A fitted model's guesses for real and hypothetical materials (not first-principles results)

NaZr2(PO4)3 (NZP) (P42/mmc) / ML-r2SCAN / longitudinal wave speed cL 7.8 km/s
ZrTi2Pd4Bi4 (I-42m) / ML-r2SCAN / longitudinal wave speed cL 3.9 km/s